triclinic NaCsSb2Se2S2 (space group #1) was studied in ML-r2SCAN+rVV10, where its bulk modulus equals 15.4 GPa.

monoclinic Ba3AsP (space group #14) was studied in ML-r2SCAN+rVV10, where its bulk modulus equals 30.8 GPa.

orthorhombic intermetallic V13Al3 (space group #38) was studied in ML-r2SCAN, where its bulk modulus equals 141 GPa.

RbHfZr2Ag3Se8 (space group C2/m) was studied in ML-r2SCAN, where its bulk modulus equals 30.8 GPa.

hexagonal ytterbium selenide (YbSe) (space group #194) was studied in ML-r2SCAN, where its bulk modulus equals 57 GPa.

Within ML-r2SCAN+U, monoclinic lead vanadium oxide (PbV2O7) (space group #4) is found to have a bulk modulus of 30.0 GPa.

Within ML-r2SCAN, orthorhombic Na2SbO5 (space group #29) is found to have a bulk modulus of 51.3 GPa.

Within ML-r2SCAN+rVV10, orthorhombic AsPO4 (space group #62) is found to have a bulk modulus of 41.2 GPa.